However they are worded, all statements below give machine-learned estimates of the named method's results, not calculations or measurements. Some random noise has been added.

Property: E_bind (neutral pair from neutral constituents, energy cost of separating the pair); system: the vacancy-Zr pair (Vac_W–Zr_i) in 2H-tungsten(IV) selenide (P6_3/mmc, hexagonal); surrogate hybrid DFT (HSE06) value: 5.3 eV.
Based on surrogate hybrid DFT (HSE06), the binding energy of the complex for neutral defects (energy released on pairing) for the Li–Au complex (Li_Ga–Au_i) in gallium phosphide (GaP) is estimated at about 2.7 eV.
Density functional theory with surrogate hybrid DFT (HSE06) puts the binding energy (neutral pair relative to its separate neutral parts, positive if bound) for one Mo atom adsorbed on the sheet in the first coordination shell of the As-on-S substitution in single-layer WS<sub>2</sub> at 2.1 eV.
Evaluating the binding energy (positive if they attract) (between neutral defects) for the (Si_O–Y_Ti) defect complex in antiferrodistortive SrTiO3 with surrogate hybrid DFT (HSE06) gives 0.9 eV.
The entry for a pair made of substitutional Pd on the Zn site and a Nb interstitial defect in ZnO records the surrogate hybrid DFT (HSE06) pairing energy for neutral pair from neutral constituents (isolated defects minus complex) as 4.07 eV.
